Compound	Space group	Case	Theory	Remark	Result
hexagonal Ti2Ge2N	P63/mmc	v(Ge)^×	ML-r2SCAN	-	change in net spin moment caused by a single vacancy 0.003 Bohr magnetons
ThIr	Cmcm	-	ML-r2SCAN	-	plasmonic quality factor −ε1/ε2 at 633 nm 0.00
rhombohedral GeC (germanium carbide)	R3m	-	ML-r2SCAN	-	K/μ 1.180
tetragonal LiAlSe2 (lithium aluminum diselenide)	I4/mcm	temp. 300 K	ML-r2SCAN+rVV10	-	frequency at 90% cumulative lattice thermal conductivity 164 cm^-1
orthorhombic MnGa3Cu2Ge3Ir2Ru	Cmmm	-	ML-r2SCAN	-	formation enthalpy with spin-orbit coupling -0.19 eV/atom
trigonal Ti10Pt6B (titanium platinum boride)	P-31m	-	ML-r2SCAN	-	Debye temperature θD 335 K
trigonal SrZrWO6 (strontium zirconium tungsten oxide)	P312	(11-22) surface plane, from the bulk band edges	ML-HSE06	-	CBM depth below vacuum 3.21 eV
MgZnGe2O6	R3	-	ML-r2SCAN	-	F_vib including zero-point energy at 298 K 55 meV atom⁻¹
rhombohedral K2PbSnBr6 (potassium lead tin bromide)	R3	-	ML-r2SCAN+rVV10	-	formation enthalpy with spin-orbit coupling -1.29 eV/atom
hexagonal Pb3MoAl9Si5 (lead molybdenum aluminum silicide)	P-62m	-	ML-r2SCAN	-	Debye temperature θD 340 K
tetragonal Cu3MnSe4 (copper manganese selenide)	I-42m	-	ML-r2SCAN	-	electrical resistivity times electron mean free path (ρ·λ) for transport along the best axis 16.9 ×10⁻¹⁶ Ω m²
Cu3B2O6	Cmmm	-	ML-r2SCAN+U and HSE06	-	sum of infrared (IR) band intensities 8020 km/mol
rhombohedral TlIn2I6 (thallium indium iodide)	R3	-	ML-r2SCAN shifted to the HSE06 gap + SOC	-	birefringence value (Δn) at λ = 589 nm 0.054
orthorhombic antiperovskite Sr3SiO	-	v(O)^×, O-rich limit	ML-r2SCAN	-	net moment change 0.01 Bohr magnetons
orthorhombic In5Sn2Te (indium tin telluride)	Pbam	-	ML-r2SCAN	-	reflectivity (450 nm) 76.9 %
monoclinic YSeBr	P21/m	Br(Se), at the allowed chemical potentials that minimize its formation energy	ML-r2SCAN with HSE06 band edges	further charges may be stable	ΔEf(q = +1) with the Fermi energy at the VBM -1.92 eV
AgMn2Si2	P21/c	-	ML-r2SCAN	-	ħω_p,min 1.50 eV
KTiS4	C2/c	-	ML-r2SCAN+rVV10	-	estimated Eg^dir 0.88 eV
orthorhombic Y2Co2SiPt	Immm	-	ML-r2SCAN	-	μ0M 0.006 T
Mg2PdO4	P4122	Li on Mg's site	ML-r2SCAN+rVV10, against HSE06's band edges	-	trap depth of the deepest defect level, relative to the nearest band edge 0.75 eV
tetragonal Y2Sc2Rh2S (yttrium scandium rhodium sulfide)	I4/mmm	-	ML-r2SCAN	-	compressional wave velocity 4.93 km/s
trigonal HgNi2F6 (mercury nickel fluoride)	P-31m	-	ML-r2SCAN+U shifted to the HSE06 gap	-	α_dir(589 nm) 0.0 per μm
Gd6SnGe8Te3Se3	C2/m	-	ML-r2SCAN+rVV10	-	hyperbolic spectral bandwidth Δ(ħω) 0.109 eV
cubic CaLa4Sn15 intermetallic	Fm-3m	-	ML-r2SCAN	-	plasmonic quality factor −ε1/ε2 at 633 nm 0.95